{"formula": "orthorhombic La5Au2As", "sg": "Pbam", "case": "neutral La vacancy, lanthanum chemical potential at its upper limit", "xc": "ML-r2SCAN", "formation energy [eV]": 1.6}
{"formula": "c-BN(110)/Zr2Si interface", "xc": "ML-r2SCAN with HSE06 band edges", "remark": "this method failed a lab check", "electron barrier [eV]": 3.1}
{"formula": "triclinic Hf2Zr4SiCl12(010) surface", "sg": "P-1", "xc": "ML-r2SCAN+rVV10", "ionization potential [eV]": 4.1}
{"formula": "monoclinic C3H5BrCuN3S", "sg": "P21/c", "xc": "ML-r2SCAN", "mean lattice thermal conductivity with one isotope of each element at 300 K by the Boltzmann equation in r2SCAN [W/(m K)]": 0.9}
{"formula": "4H-SiC(0001)/PtIn2 interface", "xc": "ML-r2SCAN", "interface energy [J/m²]": 1.8}
{"formula": "ScPd3 on AlGaAs2(001)", "xc": "ML-r2SCAN with HSE06 band edges", "remark": "this method failed a lab check", "electron barrier [eV]": 0.8}
{"formula": "β-(AlxGa1−x)2O3 (x = 0.375)/β-AlInxGa1−xO3 (x = 0.5), coherently strained to (010)-oriented β-Ga2O3", "xc": "an ML model of a dielectric-dependent hybrid with spin–orbit coupling", "remark": "this method failed a lab check", "electron barrier from the first layer into the second [eV]": -0.7}
{"formula": "hexagonal Bi6TeSe2O15", "sg": "P63mc", "case": "Bi self-interstitial", "xc": "ML-r2SCAN with HSE06 band edges", "remark": "further charges may be stable", "transition level above valence band (+1/0) [eV]": 2.2}